# Estimates from a network trained on simulations for real and hypothetical materials (not calculations)

With ML-r2SCAN shifted to the HSE06 gap, we obtain for Mo2ZnVO6 (space group I4/m, no. 87) a predicted optical absorption onset relative to Eg of 0.12 eV.
With ML-r²SCAN, we obtain for Sc3CoInS7 (space group P63, no. 173) (temperature: 300 K) a percentage of κ_lat carried by phonon coherences of 19.